Crystal & Method & Remark & Work of separation per unit area [J m⁻²] \\
\hline
Pm-3m LaPd3(111) on F-43m AlSb(110) & ML-r2SCAN+rVV10 & this method failed a lab check & 1.86 \\
cubic CdS(111)A/triclinic HfZrO$_4$(110) [baddeleyite (110)] & ML-r2SCAN+rVV10 & this method failed a lab check & 1.01 \\
Pm-3n Mo3Ge(110) on F-43m AlP(110) & ML-r2SCAN+rVV10 & this method failed a lab check & 3.35 \\
rutile RuO$_2$(110)/CsCl-type YbIn(100), coincidence cell 2 & ML-r2SCAN+rVV10 & this method failed a lab check & 4.53 \\
cubic Ir(100)/rhombohedral TlErS$_2$(0001) & ML-r2SCAN+rVV10 & this method failed a lab check & 1.04 \\
cubic SrO(100)/cubic PbS(100) & ML-r2SCAN+rVV10 & this method failed a lab check & 0.61 \\
cubic MgPd(110)/tetragonal WSi$_2$(001) & ML-r2SCAN+rVV10 & this method failed a lab check & 2.82 \\
I4/mcm TlInSe2(211) on Fd-3m Si(111) & ML-r2SCAN+rVV10 & this method failed a lab check & 1.39 \\